Machine-learning estimates, not calculations

A defect pair of hafnium-site lutetium and oxygen-site bromine in monoclinic hafnium oxide was studied in ML-HSE06 (remark: shallow levels aren't counted), where its transition level above valence band (+4/+2) equals 0.22 eV.

A defect pair of hafnium-site sodium and oxygen-site iodine in ordered Hf0.5Zr0.5O2 [Pc] (alloy in an ordered configuration) was studied in ML-estimated HSE06, where its binding energy (positive if they attract) (between neutral defects) equals 6.33 eV.

A defect pair of an oxygen self-interstitial and zirconium-site lutetium in monoclinic zirconia [P21/c] was studied in surrogate HSE06, where its binding energy (positive if they attract) (Lu_Zr(-1) + O_i(+2) → Lu_Zr–O_i(+1)) equals 0.78 eV.

A defect pair of a lithium interstitial and sulfur-site oxygen in 2H-tungsten disulfide [P63/mmc] was studied in ML-predicted HSE06, where its binding energy (positive if they attract) (O_S(0) + Li_i(+1) → O_S–Li_i(+1)) equals 0.06 eV.

A defect pair of a substitutional nitrogen impurity and a substitutional lithium impurity in diamond (carbon) was studied in ML-HSE06 (remark: shallow levels aren't counted), where its transition level below conduction band (-1/-2) equals 2.06 eV.

Within estimated HSE06, a defect pair of a hydrogen interstitial and a substitutional lithium impurity in diamond cubic silicon [Fd-3m] is found to have a binding energy (positive if they attract) (Fermi level at the conduction band's bottom) of 1.05 eV.

Within ML-HSE06, Ge on Ga's site next to interstitial K in beta-Ga2O3 [C2/m] is found to have a binding energy (positive if they attract) (between neutral defects) of -0.17 eV.

N on O's site next to Sc on Si's site in alpha-quartz SiO2 [P3221] was studied in ML-HSE06 (remark: shallow levels aren't counted), where its transition level above valence band (+1/0) equals 1.73 eV.

Ge on Si's site next to interstitial H in 3C-SiC [F-43m] was studied in ML-predicted HSE06, where its binding energy (positive if they attract) (between neutral defects) equals 0.13 eV.

Manganese hopping between interstitial positions in rhombohedral lithium tantalate (q = +1) was studied in surrogate r2SCAN, where its migration barrier equals 1.15 eV.

A defect pair of aluminum-site silver and aluminum-site silver in w-aluminum nitride was studied in estimated HSE06 (remark: shallow levels aren't counted), where its transition level above valence band (-3/-4) equals 3.42 eV.

Within estimated HSE06, a defect pair of silicon-site tin and silicon-site germanium in β-silicon nitride is found to have a binding energy (positive if they attract) (between neutral defects) of -0.09 eV.

Within ML-HSE06, a defect pair of a titanium vacancy defect and oxygen-site iodine in anatase titanium dioxide is found to have a binding energy (positive if they attract) (I_O(+1) + v_Ti(-2) → I_O–v_Ti(-1)) of 2.58 eV.

Within estimated HSE06, Sc on Be's site next to Y on Be's site in wurtzite BeO [P63mc] (remark: shallow levels aren't counted) is found to have a transition level above valence band (+2/0) of 6.77 eV.

Within ML-HSE06, a defect pair of boron-site zinc and nitrogen-site carbon in c-boron nitride is found to have a binding energy (positive if they attract) (C_N(0) + Zn_B(0) → C_N–Zn_B(0)) of 1.08 eV.

Within estimated r2SCAN, Cr migration by the interstitial mechanism in MgO [Fm-3m] (rock-salt, charge +2) is found to have a migration barrier of 0.8 eV.

A defect pair of oxygen-site nitrogen and oxygen-site arsenic in rutile tin dioxide was studied in surrogate HSE06, where its binding energy (positive if they attract) (Fermi level at the valence band's top) equals -1.6 eV.

A defect pair of boron-site tungsten and boron-site aluminum in cubic boron arsenide [F-43m] was studied in ML-estimated HSE06, where its binding energy (positive if they attract) (Fermi level at the valence band's top) equals -0.01 eV.

A defect pair of a nickel interstitial and arsenic-site sulfur in zinc blende gallium arsenide [F-43m] was studied in surrogate HSE06, where its binding energy (positive if they attract) (S_As(+1) + Ni_i(0) → S_As–Ni_i(+1)) equals 0.09 eV.

A defect pair of a hydrogen interstitial and gallium-site tantalum in IGZO (InGaZnO4) [P2/m] (alloy in an ordered configuration) was studied in ML-estimated HSE06, where its binding energy (positive if they attract) (Ta_Ga(+2) + H_i(+1) + 2 e⁻ → Ta_Ga–H_i(+1)) equals -0.37 eV.

Hf on Al's site next to interstitial K in alpha-Al2O3 [R-3c] was studied in ML-predicted HSE06, where its binding energy (positive if they attract) (between neutral defects) equals 2.09 eV.

Within estimated r2SCAN, arsenic hopping between interstitial positions in tetragonal tin monoxide (q = +3) is found to have a migration barrier of 1.11 eV.

Within surrogate HSE06, a defect pair of molybdenum-site zinc and sulfur-site oxygen in 2H-molybdenum disulfide [P63/mmc] is found to have a binding energy (positive if they attract) (O_S(0) + Zn_Mo(-1) → O_S–Zn_Mo(-1)) of 0.35 eV.

Within ML-HSE06, Ni on Ge's site next to interstitial H in α-quartz GeO2 [P3121] is found to have a binding energy (positive if they attract) (Fermi level at the conduction band's bottom) of 1.33 eV.